Surrogate-model predictions

formula & theory & remark & work of interfacial separation [J m-2] \\
\hline
TbHg (110) on a TaB$_2$ (10-12) substrate & ML-predicted r2SCAN+rVV10 & - & 3.07 \\
Mo (100) on a LaVO$_4$ (001) substrate & ML-predicted r2SCAN+rVV10 & this method failed a lab check: work of separation & 2.07 \\